Estimates from a network trained on simulations for real and hypothetical materials (not simulated directly):

We ran ML-DFT (r2SCAN) on AlY2O3N (I4mm, #107) and found that its longitudinal g_max is 26 mV m/N.

We ran ML-DFT (r2SCAN) on Al2SrO4 (Pna2_1, #33) and found that its longitudinal g_max is 69 mV m/N.

When CaSr2P2 (Cmc2_1, #36) is calculated with ML-r²SCAN+rVV10 and r²SCAN, the longitudinal g_max is 49 mV m/N.

When ZnNa2Si2S6 (Cc, #9) is calculated with ML-DFT (r2SCAN), the longitudinal g_max is 143 mV m/N.

When ZnSb3H6C4O6F10 (P2, #3) is calculated with ML-r²SCAN+rVV10 and r²SCAN, the longitudinal g_max is 186 mV m/N.

We ran ML-DFT (r2SCAN) on Mg2SiGeP4 (I-42d) and found that its longitudinal g_max is 21 mV m/N.

We ran ML-r²SCAN+rVV10 and r²SCAN on HfAg2SrS4 (I222, #23) and found that its longitudinal g_max is 100 mV m/N.

We ran ML-r²SCAN+U and HSE06 on CaNa2O4 (C2221) and found that its longitudinal g_max is 10 mV m/N.

When ordered W0.5Mo0.5O2 (Pmc2_1, #26) is calculated with ML-r²SCAN+U and HSE06, the longitudinal g_max is 23 mV m/N.

When RaSc2Sb2O7 (R32) is calculated with ML-DFT (r2SCAN), the longitudinal g_max is 50 mV m/N.

We ran ML-r²SCAN+U and HSE06 on Cd2MnGe2O7 (P-421m) and found that its longitudinal g_max is 24 mV m/N.

We ran ML-r²SCAN+U and HSE06 on Ga2BaO4 (Cmc2_1, #36) and found that its longitudinal g_max is 91 mV m/N.

We ran ML-r²SCAN+U and HSE06 on CrRhSc2O6 (R3, #146) and found that its longitudinal g_max is 39 mV m/N.

When Y3FeO6 (C2, #5) is calculated with ML-r²SCAN and HSE06, the longitudinal g_max is 8 mV m/N.

When HgSnS (P3m1) is calculated with ML-r²SCAN+rVV10 and r²SCAN, the longitudinal g_max is 356 mV m/N.

We ran ML-r²SCAN and HSE06 on Gd3Sb5O12 (I-43m) and found that its longitudinal g_max is 21 mV m/N.